However they are worded, all statements below give machine-learned estimates of the named method's results, not calculations or measurements. Some random noise has been added.

Question: For an extra C atom between lattice sites at the buried interface of Y₃Si₅-covered Ge (110) (remark: an idealized interface), what is the segregation energy (minimum dopant energy over interface sites minus its energy within the semiconductor) in ML-estimated r2SCAN? Answer: -3.71 eV.
Note that the ML-estimated HSE06 binding energy (neutral pair relative to its separate neutral parts, positive if bound) for the Co adatom with an extra C atom on the monolayer as its nearest neighbour in 1L-WS₂ is 1.4 eV.
Modelling the (N_P + Sn_Ga) complex in 3C-gallium(III) phosphide with ML-estimated HSE06, one finds that the binding energy E_b (> 0 is attractive) for neutral defects is 0.64 eV.
In the case of the Al interstitial added to a dopant-vacancy complex of composition C2V in diamond-cubic germanium, the interstitial binding energy (relative to the existing neutral cluster and a distant neutral interstitial, positive if bound) from ML-estimated HSE06 is about 6.3 eV.
Within the ML-estimated r2SCAN approximation, the segregation energy (energy change on moving the dopant from inside the semiconductor to its most stable interface site) for interstitial vanadium at the interface of SrGe (relaxed from COD 2311053) on Si (110) (remark: an idealized interface) takes the value -1.33 eV.
For Sr₅Ge₃ on SiGe (100) with an extra Zn atom between lattice sites at the interface (remark: an idealized interface), ML-estimated r2SCAN gives the bulk-to-interface segregation energy as about -2.52 eV.
Turning to F_S–H_i in 2H-WS2 (P6_3/mmc, #194), the ML-estimated HSE06 association energy for neutral pair from neutral constituents (> 0 is attractive) amounts to 0.9 eV.
ML-estimated r2SCAN predicts the best-site segregation energy (interface minus semiconductor interior) for an interface between ScCo and SiGe (100) containing the F_i defect (remark: an idealized interface) to be -1.71 eV.
Based on ML-estimated HSE06, the total binding energy (neutral cluster relative to all its separate neutral parts, positive if bound) for a vacant site bordered by one N and two In in substitutional positions in Ge is estimated at 3.5 eV.
With the ML-estimated HSE06 functional, the E_bind for neutral pair from neutral constituents (energy released on pairing) for a pair made of substitutional Li and an interstitial S atom (Li(Ge)–S(i)) in diamond-cubic Ge (Fd-3m) works out to about 1.8 eV.
Question: For NiAl (110) in contact with WSi-terminated W₅Si₃ (110) across an interface containing 9.7e14 atoms/cm² of Cr (remark: not checked against measurements), what is the relaxed work of adhesion in ML-estimated r2SCAN? Answer: 3.4 J m-2.
The ML-estimated r2SCAN functional places the interface segregation energy (lowest-energy interface site minus semiconductor bulk site) for Zn at an interstitial site placed at the ZrGe₂ (C49)-on-SiGe (100) interface (remark: an idealized interface) at about -1.87 eV.
